Surrogate-model predictions

Crystal	System	Method	Pairing energy (I_O• + Oᵢ′′ → (I_O–Oᵢ)′, > 0 is attractive) [eV]
theta-aluminum oxide	oxygen interstitial adjacent to an iodine-for-oxygen substitution	ML-HSE06	1.96